At the ML-r²SCAN+U level, NbPdAsO$_{6}$ (P$\bar{3}$1c, #163) shows a hole mass of 3.5 m_e.
According to ML-r2SCAN, Al$_{4}$Au$_{3}$PtSc$_{2}$ (P$\bar{4}$m2, #115) has a bulk modulus of 126 GPa.
At the ML-r²SCAN+rVV10 level, NbSiS glass (atomic ratio Nb:Si:S = 17:17:66) (remark: a learned potential made the glass) shows a formation energy of -0.69 eV/atom.
At the ML-r²SCAN with HSE06 band edges level, AuPb$_{2}$ on an InAlAs$_{2}$(001) substrate (remark: this method failed a lab check) shows an electron barrier of 0.75 eV.
According to ML-r²SCAN+rVV10, amorphous Ge43Al19Sb11Se27 (remark: a learned potential made the glass) has a formation energy of -0.29 eV/atom.
At the ML-r2SCAN level, Cr solute in hcp Co at 500 K shows a free energy of segregation to grain boundaries of -0.18 eV.
At the ML-r²SCAN+rVV10 level, amorphous La83Ir14Al3 oxide (remark: a learned potential made the glass) shows a Young's modulus of 79 GPa.
At the ML-r2SCAN level, Si$_{24.6}$Al$_{8}$Hf$_{2.1}$O$_{65.3}$ glass (remark: a learned potential made the glass) shows a static dielectric constant of 4.90.
According to ML-r2SCAN, Sc$_{6}$P (I4/mcm, #140) has a plasma frequency of 1.56 eV.
According to ML-r2SCAN, CaCo in contact with a-ZrO$_{2}$ (remark: a learned potential made the glass; this method failed a lab check) has an effective work function of 3.53 eV.
According to ML-r²SCAN+rVV10, C5H3ClN2O2 (P21/c) has an energy of formation of -0.16 eV/atom.
At the ML-r2SCAN level, an Al$_{2}$CoOs(0 0 1) slab (P4/mmm, #123) shows a surface energy of 2.75 J/m2.
According to ML-PBEsol, a Pb$_{4}$Au$_{3}$Th$_{3}$(4 1 1) slab (I$\bar{4}$3d, #220) has a surface energy of 1.15 J/m2.
According to ML-r2SCAN, Ba$_{3}$LaSi$_{3}$Ag$_{3}$ (P2/m, #10) has a plasma frequency of 1.84 eV.
According to ML-r2SCAN, Al$_{19.8}$Si$_{13.9}$Ti$_{2.9}$O$_{63.4}$ glass (remark: a learned potential made the glass) has a formation energy of -3.03 eV/atom.
According to ML-r²SCAN+rVV10 with HSE06 band edges, R-3c Fe2O3(0001) on P63/mmc K3Bi(0001) has a valence offset (film less substrate) of -1.97 eV.
At the ML-HSE06, on the structure from r²SCAN level, K$_{3}$Mn$_{2}$Si$_{2}$AgO$_{8}$ (Cc, #9) shows an electronic permittivity of 2.80.
At the ML-r²SCAN+rVV10 level, Pt(111) deposited on N-terminated TaN(10$\bar{1}$2) (tungsten carbide type) (remark: this method failed a lab check) shows a work of separation of 2.34 J/m².
At the ML-r2SCAN level, Pa$_{3}$NpSe$_{6}$ (I4/mmm, #139) shows an energy of formation of -1.61 eV/atom.
According to ML-r²SCAN+U, MnHPO$_{3}$·H$_{2}$O (Cc, #9) has a bulk modulus of 34.4 GPa.
According to ML-r2SCAN, LuRu3B2 (P6/mmm) has an energy of formation of -0.50 eV/atom.
According to ML-r2SCAN, crystalline Zr$_{3}$HfN$_{4}$ in contact with a-Al$_{2}$O$_{3}$ (remark: a learned potential made the glass) has a unrelaxed work of separation of 1.28 J/m².
According to ML-r2SCAN, Zn$_{5}$Ru (P4/mmm, #123) has a plasma frequency of 5.32 eV.
At the ML-r2SCAN level, amorphous Al57Si21La16Hf6 oxide (remark: a learned potential made the glass) shows a static dielectric constant of 10.5.
According to ML-HSE06, NiLi$_{3}$S$_{6}$ (Fmmm, #69) has an energy of formation of -0.67 eV/atom.
At the ML-r2SCAN level, Ba2YIn2O3 (P4/nmm) shows an energy of formation of -2.33 eV/atom.
According to ML-r2SCAN, Ca$_{4}$Ra$_{9}$Ba$_{3}$Se$_{12}$O$_{4}$ (R3m, #160) has a shear modulus of 22.5 GPa.
According to ML-RPBE, the (001) surface of Ti4Zn3Sn (Pmma) has an adsorption energy of Cl by RPBE of -1.84 eV.
According to ML-r²SCAN with HSE06's shift, Y$_{37.2}$Al$_{2.8}$O$_{60}$ glass (remark: a learned potential made the glass; this method failed a lab check) has a predicted Tauc gap of 5.24 eV.
At the ML-r2SCAN level, Ca$_{4}$MgSiW$_{3}$O$_{13}$ (P2$_{1}$, #4) shows a hole mass of 6.4 m_e.
According to ML-r²SCAN+rVV10 with HSE06 band edges, K(110) deposited on Sn-terminated orthorhombic perovskite-structured CaSnO$_{3}$(010) has an electron barrier of 0.30 eV.
According to ML-r²SCAN+rVV10, Na(111) deposited on PtSi(011) (remark: this method failed a lab check) has a work of separation of 1.63 J/m².